Machine-learning estimates, not calculations

compound	symmetry	system	theory	result
SiC	P63mc	Co(i) in the +3 charge state, 4H	ML-r2SCAN	rate-limiting migration barrier 2.99 eV
Ge	Fd-3m	Ru migration by the vacancy mechanism, diamond-cubic, on Ge's site, paired with a vacancy of Ge, charge +1	ML-HSE06	migration barrier 1.25 eV
YF3	Pnma	Zr(i) [+4], orthorhombic	estimated r2SCAN	migration barrier 2.33 eV
rock-salt MgO	-	N_i^0	surrogate r2SCAN	long-range migration barrier 1.56 eV
fluorite-type NiSi2	-	vacancy-assisted O on Si sites (with V_Si)	surrogate r2SCAN	migration barrier 1.7 eV
Al2O3	-	interstitial Cd carrying total charge +2, corundum	estimated HSE06	migration energy 2.12 eV
SrTiO3	I4/mcm	interstitial As atom carrying total charge +5, tetragonal	ML-r2SCAN	migration enthalpy 1.84 eV
Si2N2O	Cmc21	interstitial Ru diffusion, orthorhombic, charge 0	ML-predicted r2SCAN	migration barrier 0.73 eV
silicon	-	Be_Si with a neighbouring V_Si in the +2 charge state	ML-predicted r2SCAN	rate-limiting migration barrier 1.51 eV
ZnTe	-	Cd_int with charge +2, zinc-blende	estimated r2SCAN	migration enthalpy 0.58 eV
TaN	-	W_N bound to a nearest-neighbour N vacancy, WC-type	estimated r2SCAN	kinetic barrier to long-range diffusion 4.93 eV
ZnS	F-43m	Ge migration by the interstitial mechanism, zinc-blende, charge +1	estimated HSE06	migration energy 0.79 eV
bixbyite In2O3	-	Sr substituting In and migrating via a In vacancy in the -4 charge state	surrogate HSE06	migration barrier 2.26 eV
Y3Al5O12	Ia-3d	mobile interstitial W carrying total charge +3, garnet	estimated r2SCAN	migration barrier 1.64 eV
C	-	Fe atom at an interstitial site in the +1 charge state, diamond-cubic	ML-r2SCAN	kinetic barrier to long-range diffusion 1.83 eV
HfO2	-	Fe_int in charge state 0, polar orthorhombic	ML-r2SCAN	migration enthalpy 1.57 eV
rutile GeO2	-	Sb_int in the +3 charge state	ML-estimated r2SCAN	activation energy for migration 1.94 eV
zinc-blende GaAs	-	-1 state of Re_Ga bound to a nearest-neighbour Ga vacancy	estimated r2SCAN	migration barrier 2.28 eV
Ga2O3	C2/m	H migration by the interstitial mechanism, β-phase, charge -1	ML-predicted r2SCAN	rate-limiting migration barrier 1.05 eV
rhombohedral YOF	-	vanadium hopping between interstitial positions, charge state +1	estimated DFT (r2SCAN)	migration barrier 1.79 eV
InP	-	Re substituting In and migrating via a In vacancy in charge state -4, zinc-blende	ML-predicted HSE06	migration energy 1.97 eV
ZnSe	-	Sn interstitial [+1], zinc-blende	estimated HSE06	migration barrier 0.76 eV
BAs	-	Ge atom at an interstitial site [-2], zinc-blende	ML-r2SCAN	diffusion barrier 1.65 eV
GaP	F-43m	O substituting P and migrating via a P vacancy in charge state +2, zinc-blende	surrogate HSE06	kinetic barrier to long-range diffusion 2.74 eV
TiO2	P42/mnm	migration of interstitial Lu, rutile, charge +3	ML-estimated HSE06	migration energy 1.62 eV
zinc-blende AlAs	-	0 state of diffusing Ta interstitials	estimated HSE06	long-range migration barrier 1.95 eV
SnO2	P42/mnm	diffusing Si interstitials with charge +2, rutile	ML-estimated r2SCAN	migration barrier 1.04 eV
GaSb	F-43m	interstitial Ti diffusion, zinc-blende, charge 0	ML-predicted HSE06	migration energy 1.14 eV
GaN	P63mc	migration of interstitial Cr, wurtzite, charge 0	surrogate HSE06	migration enthalpy 1.72 eV
bixbyite Y2O3	-	diffusing Cu interstitials, q = -1	surrogate r2SCAN	hopping barrier for long-range diffusion 1.09 eV
CaF2	-	vacancy-mediated N_F (V_F partner) with charge -1, fluorite-type	ML-predicted r2SCAN	rate-limiting migration barrier 1.43 eV
La2O3	P-3m1	Si migration by the interstitial mechanism, hexagonal, charge +2	ML-HSE06	migration energy 1.6 eV